Learned estimates of DFT results (not calculations).

When the Se–V antisite pair in NiSe4V2 (C2/m) (charge: 0) is calculated with ML-DFT (r2SCAN), the energy to exchange two nearby atoms is 4.6 eV.
We ran ML-DFT (r2SCAN) on the Co_Si + Si_Co antisite pair in dicobalt silicide (P-3m1) (charge: 0) and found that its energy to exchange two nearby atoms is 1.5 eV.
When the C_H + H_C antisite pair in Mn2CoH12C6O15 (P-4m2) (charge: 0) is calculated with ML-r2SCAN+U, the energy to exchange two nearby atoms is 0.7 eV.
When Cr and Sb on each other's sites in Sr2CrSbO6 (C2/m) (charge: 0) is calculated with ML-r2SCAN+U, the energy to exchange two nearby atoms is 1.1 eV.
We ran ML-DFT (r2SCAN) on the Ba_Ga + Ga_Ba antisite pair in Ba2GaMg16 (R3m) (charge: 0) and found that its energy to exchange two nearby atoms is 2.0 eV.
When O and C on each other's sites in C7H5F2NO2 (P212121) (charge: 0) is calculated with ML-DFT (r2SCAN), the energy to exchange two nearby atoms is 0.4 eV.
When the Mg_Ni + Ni_Mg antisite pair in MgNi3 (Pm-3m) (charge: 0) is calculated with ML-DFT (r2SCAN), the energy to exchange two nearby atoms is 0.7 eV.
We ran ML-DFT (r2SCAN) on the Ti_Al + Al_Ti antisite pair in inverse Heusler AlMnTi2 (charge: 0) and found that its energy to exchange two nearby atoms is 0.9 eV.
When Si and Te on each other's sites in BaSiTeO6 (P-6c2) (charge: 0) is calculated with ML-DFT (r2SCAN), the energy to exchange two nearby atoms is 2.4 eV.
When the Li_Cd + Cd_Li antisite pair in CdGe2Li4Se7 (Cc) (charge: 0) is calculated with ML-DFT (r2SCAN), the energy to exchange two nearby atoms is 0.3 eV.
We ran ML-DFT (r2SCAN) on Ni and Cr on each other's sites in CrNiP (P-62m) (charge: 0) and found that its energy to exchange two nearby atoms is 1.2 eV.
We ran ML-DFT (r2SCAN) on the N_H + H_N antisite pair in C12H21NO4 (P1) (charge: 0) and found that its energy to exchange two nearby atoms is 0.3 eV.
When the Ta_N + N_Ta antisite pair in NTa3 (C2/m) (charge: 0) is calculated with ML-DFT (r2SCAN), the energy to exchange two nearby atoms is 7.5 eV.
We ran ML-DFT (r2SCAN) on Au and Y on each other's sites in Y3AuRh8 (R3m) (charge: 0) and found that its energy to exchange two nearby atoms is 1.2 eV.
When the Dy_Ca + Ca_Dy antisite pair in Ca2DyNbO6 (P21/c) (charge: 0) is calculated with ML-DFT (r2SCAN), the energy to exchange two nearby atoms is 0.7 eV.
We ran ML-r2SCAN+rVV10 on the Ca_P + P_Ca antisite pair in Ca2P3Zn2 (C2/m) (charge: 0) and found that its energy to exchange two nearby atoms is 4.3 eV.
We ran ML-DFT (r2SCAN) on Nb and Y on each other's sites in CsK2YNb2O8 (P-3) (charge: 0) and found that its energy to exchange two nearby atoms is 2.3 eV.
When the Sb_Pd + Pd_Sb antisite pair in Ni2Pd6Sb (C2/m) (charge: 0) is calculated with ML-DFT (r2SCAN), the energy to exchange two nearby atoms is 1.1 eV.
When the In_Pd + Pd_In antisite pair in In14Pd3Sn3 (Cmmm) (charge: 0) is calculated with ML-DFT (r2SCAN), the energy to exchange two nearby atoms is 0.8 eV.
We ran ML-DFT (r2SCAN) on the Ti_Se + Se_Ti antisite pair in C6SeTi5 (C2/m) (charge: 0) and found that its energy to exchange two nearby atoms is 3.9 eV.
When the Pb_Ru + Ru_Pb antisite pair in GeO18PbRu4Sr6 (R-3m) (charge: 0) is calculated with ML-r2SCAN+U, the energy to exchange two nearby atoms is 2.3 eV.
When the Al_Hf + Hf_Al antisite pair in AlHf (Cmcm) (charge: 0) is calculated with ML-DFT (r2SCAN), the energy to exchange two nearby atoms is 2.5 eV.
We ran ML-DFT (r2SCAN) on the Sn_Sr + Sr_Sn antisite pair in BaS3SeSnSr2 (R3m) (charge: 0) and found that its energy to exchange two nearby atoms is 0.9 eV.
When the Rh_Mn + Mn_Rh antisite pair in AsMnRh (P4/nmm) (charge: 0) is calculated with ML-DFT (r2SCAN), the energy to exchange two nearby atoms is 1.0 eV.
When the Na_B + B_Na antisite pair in BGaNa2O4 (I-4) (charge: 0) is calculated with ML-DFT (r2SCAN), the energy to exchange two nearby atoms is 4.0 eV.
When the Ba_Bi + Bi_Ba antisite pair in Ba7Bi4O (C2/m) (charge: 0) is calculated with ML-DFT (r2SCAN), the energy to exchange two nearby atoms is 3.8 eV.
When the Ni_La + La_Ni antisite pair in orthorhombic bilayer lanthanum nickelate (Cmcm) (charge: 0) is calculated with ML-r2SCAN+U, the energy to exchange two nearby atoms is 4.3 eV.
When the Mo_Sn + Sn_Mo antisite pair in Mo3O14Sn2Te3 (P21) (charge: 0) is calculated with ML-r2SCAN+U, the energy to exchange two nearby atoms is 2.5 eV.
When the P_Sb + Sb_P antisite pair in ordered InSb0.125P0.875 (F-43m) (charge: 0) is calculated with ML-r2SCAN+rVV10, the energy to exchange two nearby atoms is -0.3 eV.
When Na and Ba on each other's sites in NaBaB9O15 (R3c) (charge: 0) is calculated with ML-DFT (r2SCAN), the energy to exchange two nearby atoms is 1.0 eV.
We ran ML-DFT (r2SCAN) on the Pd_Sc + Sc_Pd antisite pair in Pd4Sc4Y5 (I4/m) (charge: 0) and found that its energy to exchange two nearby atoms is 1.3 eV.
When the interchange of one Ag atom and one Be atom in tetragonal Ag2BeSe4Si (No. 121) (charge: 0) is calculated with ML-r2SCAN+rVV10, the energy to exchange two nearby atoms is 0.1 eV.